Calculated results with some random noise added

Calculations on a vacancy on the C sublattice and Cl at a site normally held by C side by side in 4H-SiC (P63mc) with approximate HSE06 yield an association energy for Cl_C(+2) + v_C(0) → Cl_C–v_C(+2) of 2.11 eV.
Calculations on Al occupying one Si site next to the Al-on-Si substitution in alpha-quartz SiO2 with approximate HSE06 yield a -1/-2 thermodynamic level (from VBM) of 3.16 eV.
With approximate HSE06, we obtain for the Si_Hf-H_i pair in monoclinic HfO2 a binding energy (positive if they attract) (Si_Hf(0) + H_i(+1) → Si_Hf–H_i(+1)) of 0.58 eV.
Calculations on vacancy-assisted S on N sites (with V_N) in TaN (WC-type) with approximate r2SCAN yield a migration barrier (within the (0 0 1) plane) of 4.81 eV.